Machine-learning estimates, not calculations

Within ML-estimated HSE06, the first-neighbour pair formed by Ga substituting for Y and Zr occupying one Y site in bixbyite Y2O3 is found to have a binding energy (positive if they attract) (between neutral defects) of 0.48 eV.
Within surrogate HSE06, the nearest-neighbour pair of the Cl_C substitutional defect and H substituting for Si in 4H-SiC [P63mc] is found to have a reaction energy gain for Cl_C(0) + H_Si(-2) → Cl_C–H_Si(-2) of 4.54 eV.